According to an ML model of a learned potential, amorphous Mg53Si47 oxynitride with 36% N has a density of 2.82 g/cm^3.
At the ML-r²SCAN+rVV10 level, the P2_1/c La2SiO5(10-1)/Pnma SrV2O6(100) interface (remark: this method failed a lab check) shows a work of separation of 0.41 J m-2.
At the ML-r²SCAN level, Ra2SrMg6S9 [P422] shows a mean κ_lat at 300 K with no phonon–isotope scattering (r2SCAN phonon BTE) of 2.15 W/mK.
At the ML model of a learned potential level, amorphous As49Se41Te10 shows a density of 4.46 g/cm^3.